Estimated by a model fitted to DFT

{"compound": "P4/nmm Ba2OTe(001) on Fm-3m KF(100)", "method": "estimated r2SCAN+rVV10", "work of separation W_sep [J/m²]": 0.27}
{"compound": "film of CoAl (110) on CdF2 (111)", "method": "estimated r2SCAN+rVV10", "remark": "this method failed a lab check: a work of adhesion's change between two substrates", "work of separation W_sep [J/m²]": 1.06}
{"compound": "ThNiSn (110) (F-43m)/RuSb2 (101) (Pnnm) junction", "method": "estimated r2SCAN+rVV10", "work of separation W_sep [J/m²]": 2.23}
{"compound": "film of Pt3Sn (111) on rock salt-type TaN (110)", "method": "estimated r2SCAN+rVV10", "remark": "this method has passed no lab check, and failed one on pairs that react", "work of separation W_sep [J/m²]": 3.58}
{"compound": "Ba3As14 (010) (P21/c)/ScAlN2 (110) (Pmc21) [wurtzite (10-10)] junction", "method": "estimated r2SCAN+rVV10", "work of separation W_sep [J/m²]": 0.94}
{"compound": "R32 Ni3S2(10-11) on Fddd TiGe2(111)", "method": "estimated r2SCAN+rVV10", "work of separation W_sep [J/m²]": 1.32}
{"compound": "ZnSb2O6 (101) (P42/mnm)/BAs (110) (F-43m) junction", "method": "estimated r2SCAN+rVV10", "work of separation W_sep [J/m²]": 1.74}
{"compound": "Ta (111) (Im-3m)/PdSb2 (111) (Pa-3) junction", "method": "estimated r2SCAN+rVV10", "work of separation W_sep [J/m²]": 4.36}